Surrogate-model predictions

compound & space group & system & method & remark & result \\
\hline
4H-SiC & P63mc & Al_C-Sc_C complex & surrogate HSE06 & shallow levels aren't counted & position of the +1/0 level above the VBM 1.24 eV \\
bixbyite In2O3 & - & single Si atom replacing In with N at an interstitial site as its nearest neighbour & estimated HSE06 & - & binding energy (positive if they attract) (Si_In(+1) + N_i(+2) → Si_In–N_i(+3)) 0.52 eV \\
zinc-blende GaP & - & P at a site normally held by Ga and Mo on the Ga sublattice side by side & ML-predicted HSE06 & shallow levels aren't counted & distance of the +3/+2 level below the conduction band 1.85 eV \\
monoclinic HfO2 & - & 1NN complex of Co at an interstitial site with In on the Hf sublattice & ML-estimated HSE06 & - & E_B (neutral) 4 eV \\